Calculated results with some random noise added

formula; symmetry; system; theory; remark; result
SnO2; -; F in interstitial configuration in charge state -1, rutile; approximate r2SCAN; -; migration barrier (along [0 0 1]) 0.36 eV
wurtzite ZnO; P63mc; Cu_Zn substitutional defect with a single N atom replacing O as its nearest neighbour; approximate HSE06; -; 0/-1 level relative to the VBM 1.94 eV
monoclinic HfO2; P21/c; one F atom in an interstitial position in the first coordination shell of S at a site normally held by O; approximate HSE06; S_O–F_i can rearrange into a lower defect; E(+1/-1) − E_VBM 2.41 eV
4H-SiC; P63mc; Al substituting for Si directly beside Ti at a site normally held by Si; approximate HSE06; a level of Al_Si(0) may be missing; binding energy for E_F pinned at the valence band's top 0.11 eV
α-quartz SiO2; -; Ga interstitial with charge +1; approximate r2SCAN; -; migration barrier (along [0 0 1]) 0.21 eV
zircon, ZrSiO4; -; first-neighbour pair formed by substitutional N on the O site and one P atom in place of a host Si atom; approximate HSE06; "N_O–P_Si(+6) may not be converged; N_O(+5) can rearrange into a lower defect; N_O(+5) may not be converged; the host may rearrange around N_O(+5)"; binding energy of the +6 complex -2.62 eV
rock-salt MgO; -; Al on Mg's site next to a vacancy of O; approximate HSE06; -; binding energy when E_F lies at mid-gap -0.68 eV
wurtzite GaN; -; C_Ga-Sc_Ga pair; approximate HSE06; -; Fermi-level-dependent binding energy at mid-gap 0.79 eV
wurtzite BeO; P63mc; B_Be-V_O complex; approximate HSE06; "B_Be–v_O(-3) can rearrange into a lower defect; B_Be–v_O can rearrange into a lower defect"; complex binding energy, B_Be(-3) + v_O(0) → B_Be–v_O(-3) 2.25 eV
monoclinic ZrO2; P21/c; first-neighbour pair formed by substitutional Ga on the Zr site and Ca occupying one Zr site; approximate HSE06; "the host may rearrange around Ca_Zr–Ga_Zr(+1); a lower state of Ca_Zr–Ga_Zr(+1) may be missing; the host may rearrange around Ca_Zr–Ga_Zr(0)"; distance of the +1/0 level below the conduction band 4.63 eV
cubic Y2O3; -; nearest-neighbour pair of a vacancy left by a missing O atom and a vacancy on the O sublattice; approximate HSE06; -; binding energy (positive if they attract) (v_O(-1) + v_O(0) → v_O–v_O(-1)) 0.3 eV
zinc-blende GaSb; F-43m; vacant Sb site next to a H interstitial; approximate HSE06; "v_Sb–H_i can rearrange into a lower defect; v_Sb can rearrange into a lower defect"; neutral binding energy 2.72 eV
Si2N2O; Cmc21; Al_Si-N_O pair; approximate HSE06; -; energy lowering upon pairing, Al_Si(0) + N_O(0) → Al_Si–N_O(0) 0.62 eV
θ-Al2O3; -; Mg-on-Al substitution adjacent to one Ga atom in place of a host Al atom; approximate HSE06; -; pair binding energy (Ga_Al(0) + Mg_Al(0) → Ga_Al–Mg_Al(0)) -0.41 eV
InGaZnO4; P2/m; interstitial Be atom carrying total charge +2, ordered crystalline; approximate r2SCAN; -; migration barrier (along [0 1 0]) 1.04 eV
tungstenite (WS2); P63/mmc; N substituting for S paired with an extra, interstitial H atom; approximate HSE06; -; pair binding energy for a Fermi level at the conduction band's bottom 2.05 eV
GeO2; P42/mnm; S_O bound to a nearest-neighbour O vacancy [0], rutile; approximate r2SCAN; -; kinetic barrier to long-range diffusion (in all three dimensions) 3.62 eV
In2O3; Ia-3; B(In) diffusing via V(In) carrying total charge -3, bixbyite; approximate r2SCAN; -; energy barrier for diffusion (excluding formation) (in all three dimensions) 2.51 eV
HfZrO4; Pc; single Ti atom replacing Hf next to Al occupying one Zr site, an ordered alloy; approximate HSE06; -; charge-conserving binding energy for Al_Zr(-1) + Ti_Hf(-1) → Al_Zr–Ti_Hf(-2) -0.31 eV
Ru; -; Ta_Ru bound to a nearest-neighbour Ru vacancy, hcp; approximate r2SCAN; -; rate-limiting migration barrier (in all three dimensions) 2.53 eV
β-Ga2O3; -; vacancy left by a missing O atom paired with C at a site normally held by O at nearest-neighbour distance; approximate HSE06; -; binding energy (positive if they attract) (between neutral defects) 0.46 eV
AlAs; F-43m; Mg hopping via vacancies, zinc-blende, on Al's site, paired with a vacancy of Al, charge -4; approximate HSE06; "The guest and the vacancy have formal charges of one sign, so they may repel, and be kept together only by the definition; In r2SCAN a form with the empty site further from the guest, or the host further rearranged, lies up to 0.3 eV below the lowest compact form; The r2SCAN search in 216 sites also met a path whose top is at only about 1.5 eV"; migration energy (in all three dimensions) 1.63 eV
InGaAs2; P-4m2; interstitially diffusing Ta in charge state +2, ordered zinc-blende, unpaired electrons: 1; approximate r2SCAN; The search reached its limit of time before it had tried every likely hop, so a lower path is likelier than usual; migration barrier (within the (0 0 1) plane) 1.24 eV
ZnS; F-43m; migration of interstitial zirconium, zinc-blende, charge +2; approximate r2SCAN; -; migration barrier (in all three dimensions) 1 eV